Predictions of a model fitted to DFT for real and hypothetical materials (not simulated directly).

ML-HSE predicts that Te_i in ordered Hg0.5Zn0.5Te (P-4m2, no. 115) (remark: further charges may be stable) has a (0/+) defect level above the top of the valence band of 0.3 eV.

ML-r²SCAN gives copper manganese selenide (Cu4MnSe4) (I-42m, no. 121) a formation energy from the elements of -0.3 eV/atom.

ML-r²SCAN predicts that the Na3Sc2SbS6 (1 0 -1) surface (C2/m, no. 12) has a surface energy γ of 0.4 J m-2.

ML-r²SCAN gives a TiAl2 contact to AlGaN2(10-10) an interfacial energy of 0.8 J m-2.

ML-r2SCAN with HSE06's shift predicts that glassy boron-phosphorus-selenium (12 at.% B, 7 at.% P and 81 at.% Se) (remark: a learned potential made the glass; this method failed a lab check) has a predicted optical band gap (Tauc) of 1.6 eV.

ML-r2SCAN+rVV10 gives bilayer MnAs2F12 (remark: this method failed a lab check) a work of separation W_sep of 0.24 J m-2.

ML-r²SCAN predicts that Y2SiS (Cmcm) has a ħω_p (r²SCAN) of 3.2 eV.

ML-r²SCAN predicts that LaCuPd5MgSe8 (Pmmm, no. 47) has a bulk elastic modulus of 85 GPa.